crystal; theory; remark; valence band step from the second layer to the first layer [eV]
Al0.6875Ga0.3125N/In0.0625Al0.9375N on ZnO(0001); ML-HSE06 + SOC; this method failed a lab check; 0.15
interface of InGaP (In fraction 0.8125) with In0.5Al0.125Ga0.375Sb (substrate: Ge(110)); ML-HSE06 + SOC; this method failed a lab check; -1.57
ZnTe/InP0.5Sb0.5 on GaSb(001); ML-HSE06 + SOC; this method failed a lab check; -0.36
Al0.125Ga0.875As0.4375Sb0.5625/In0.75Ga0.25As0.5P0.5 on InSb(001); ML-HSE06 + SOC; this method failed a lab check; 0.34
Cd0.125Zn0.875O/AlN on GaN(0001); ML-HSE06 + SOC; this method failed a lab check; 0.69
interface of AlAsSb (Sb fraction 0.375) with InAlAs (In fraction 0.5) (substrate: CdS0.125Se0.875(001)); ML-HSE06 + SOC; this method failed a lab check; 0.19
interface of CdTe with HgMgTe (Hg fraction 0.3125) (substrate: CdTe(001)); ML-HSE06 + SOC; this method failed a lab check; 0.23
interface of InAlAs (In fraction 0.25) with In0.6875Al0.3125As0.625P0.375 (substrate: In0.625Al0.375As(001)); ML-HSE06 + SOC; this method failed a lab check; 0.00
Zn0.4375Cd0.5625Se/InAs0.125P0.3125Sb0.5625 on Hg0.3125Mg0.6875S(110); ML-HSE06 + SOC; this method failed a lab check; -1.59
interface of In0.25Ga0.75As0.75Sb0.25 with In0.3125Al0.375Ga0.3125As (substrate: InP(110)); ML-HSE06 + SOC; this method failed a lab check; 0.41
Al0.9375Ga0.0625Sb/In0.75Ga0.25As0.5625Sb0.4375 on InP(001); ML-HSE06 + SOC; this method failed a lab check; -0.12
In0.3125Ga0.6875N/In0.125Al0.875N on GaN(0001); ML-HSE06 + SOC; this method failed a lab check; 0.78
InAs0.5Sb0.5/In0.125Al0.875As0.1875Sb0.8125 on GaSb(001); ML-HSE06 + SOC; this method failed a lab check; 0.33
interface of SiGe (Ge fraction 0.28125) with SiGe (Ge fraction 0.1875) (substrate: Si0.5Ge0.5(110)); ML-HSE06 + SOC; this method failed a lab check; 0.05
interface of Ge with In0.25Al0.75As0.4375P0.5625 (substrate: Ge(001)); ML-HSE06 + SOC; this method failed a lab check; 1.22
interface of InAlSb (In fraction 0.5) with InAsP (P fraction 0.6875) (substrate: InAs(001)); ML-HSE06 + SOC; this method failed a lab check; 0.74
Zn0.5Cd0.5Se/Al0.875Ga0.125As0.375Sb0.625 on Zn0.5625Cd0.4375Se(001); ML-HSE06 + SOC; this method failed a lab check; -1.20
interface of CdSeTe (Te fraction 0.125) with In0.875Al0.0625Ga0.0625Sb (substrate: InSb(110)); ML-HSE06 + SOC; this method failed a lab check; -1.03
Al0.8125Ga0.1875Sb/In0.6875Al0.3125As on GaSb(001); ML-HSE06 + SOC; this method failed a lab check; 0.33
interface of InAlAs (In fraction 0.9375) with InAlSb (In fraction 0.375) (substrate: GaSb(001)); ML-HSE06 + SOC; this method failed a lab check; -0.50
interface of ZnSTe (Te fraction 0.1875) with InGaSb (In fraction 0.125) (substrate: In0.375Al0.625As(001)); ML-HSE06 + SOC; this method failed a lab check; -1.62
interface of AlP with AlAsP (P fraction 0.6875) (substrate: GaAs(001)); ML-HSE06 + SOC; this method failed a lab check; -0.13
interface of SiGe (Ge fraction 0.65625) with SiSn (Sn fraction 0.09375) (substrate: Si0.25Ge0.75(001)); ML-HSE06 + SOC; this method failed a lab check; 0.22
interface of ZnCdSe (Zn fraction 0.4375) with In0.4375Al0.5625As0.5P0.5 (substrate: AlP(001)); ML-HSE06 + SOC; this method failed a lab check; -0.33